Surrogate-model predictions

Calculations on P63/mmc Co(0001) on R-3m Bi(0001) with ML-r2SCAN+rVV10 yield a work of separation of 1.2 J/m².
With ML-r2SCAN+rVV10, we obtain for lithium(110)/Hf₃AlN(021) a work of separation of 2 J/m².
Calculations on LuMg(111)/cobalt monosilicide (111) with ML-r2SCAN+rVV10 yield a work of separation of 3.5 J/m².
Calculations on gold(111)/praseodymium oxysulfide (0001) with ML-r2SCAN+rVV10 (remark: this method failed a lab check: work of separation) yield a work of separation of 0.9 J/m².
With ML-r2SCAN+rVV10, we obtain for Hf₅Ge₃(10-10)/ScPtSb(110) (remark: this method failed a lab check: work of separation) a work of separation of 3.1 J/m².
With ML-r2SCAN+rVV10, we obtain for P6/mmm ScB2(0001) on Pm-3m TbHg(111) a work of separation of 4 J/m².
Calculations on NdPt₂(111)/dicobalt silicide (001) with ML-r2SCAN+rVV10 yield a work of separation of 3.5 J/m².
With ML-r2SCAN+rVV10, we obtain for Ni₃Sn₄(001)/BaMg₂Sb₂(0001) (remark: this method failed a lab check: work of separation) a work of separation of 1 J/m².
With ML-r2SCAN+rVV10, we obtain for magnesium germanium arsenide (110)/silver indium sulfide (110) a work of separation of 1.3 J/m².
With ML-r2SCAN+rVV10, we obtain for PaIr₃(100)/lithium fluoride (100) (remark: this method failed a lab check: work of separation) a work of separation of 0.7 J/m².
Calculations on strontium metaniobate (010)/indium antimonide (110) with ML-r2SCAN+rVV10 yield a work of separation of 0.5 J/m².
With ML-r2SCAN+rVV10, we obtain for P4/mmm CoPt(101) on Pbcn W2C(101) a work of separation of 4 J/m².
With ML-r2SCAN+rVV10, we obtain for rubidium hexachloroplatinate (111)/bismuth phosphate (0001) a work of separation of 0.4 J/m².
With ML-r2SCAN+rVV10, we obtain for Nb₃Au(100)/platinum diphosphide (100) (remark: this method failed a lab check: work of separation) a work of separation of 3.3 J/m².
With ML-r2SCAN+rVV10, we obtain for indium phosphide (110)/zinc metatitanate (10-14) a work of separation of 0.8 J/m².
With ML-r2SCAN+rVV10, we obtain for sodium azide (01-12)/copper tungsten sulfide (001) a work of separation of 0.2 J/m².
Calculations on nickel monoaluminide (110)/nickel oxide (100) with ML-r2SCAN+rVV10 (remark: this method failed a lab check: work of separation) yield a work of separation of 1.4 J/m².
With ML-r2SCAN+rVV10, we obtain for Pt₂Si₃(10-10)/aluminum arsenide (100) (remark: this method failed a lab check: work of separation) a work of separation of 1.3 J/m².
Calculations on hexagonal cobalt(0001)/SrMg(110) with ML-r2SCAN+rVV10 yield a work of separation of 2.3 J/m².
With ML-r2SCAN+rVV10, we obtain for tantalum diantimonide (10-1)/trigonal germanium dioxide (01-11) (remark: this method failed a lab check: work of separation) a work of separation of 1.6 J/m².
Calculations on Al(111) on V-ended SrVO3(001) (cubic perovskite structure) with ML-r2SCAN+rVV10 (remark: this method has passed no lab check, and failed one on pairs that react) yield a work of separation of 1.5 J/m².
Calculations on P4/mmm MnGa(001) on I4/mcm W2B(211) with ML-r2SCAN+rVV10 yield a work of separation of 4.6 J/m².
With ML-r2SCAN+rVV10, we obtain for palladium(100)/Mg₂PN₃(100) (remark: this method failed a lab check: work of separation) a work of separation of 1.7 J/m².
With ML-r2SCAN+rVV10, we obtain for NiMnSb(110)/V₃B₂(110) a work of separation of 3.9 J/m².
Calculations on P4/mmm MnPd(001) on Pm-3m LaMg(100) with ML-r2SCAN+rVV10 yield a work of separation of 2.9 J/m².
Calculations on AgMg(110) on VSi-terminated trivanadium silicide (001) with ML-r2SCAN+rVV10 (remark: this method has passed no lab check, and failed one on pairs that react) yield a work of separation of 2.6 J/m².
Calculations on erbium(0001)/gallium(001) with ML-r2SCAN+rVV10 yield a work of separation of 2.8 J/m².
Calculations on calcium peroxide (001)/lithium antimonide (100) with ML-r2SCAN+rVV10 yield a work of separation of 1.1 J/m².
Calculations on tantalum dioxide (110)/dimolybdenum boride (101) with ML-r2SCAN+rVV10 yield a work of separation of 2.7 J/m².
With ML-r2SCAN+rVV10, we obtain for beryllium(10-10)/gallium antimonide (111)A (remark: this method failed a lab check: work of separation) a work of separation of 1.6 J/m².
Calculations on TiGa₃(101)/copper germanide (100) with ML-r2SCAN+rVV10 yield a work of separation of 2.6 J/m².
With ML-r2SCAN+rVV10, we obtain for LuRh₂(110)/gallium antimonide (110) (remark: this method failed a lab check: work of separation) a work of separation of 2.6 J/m².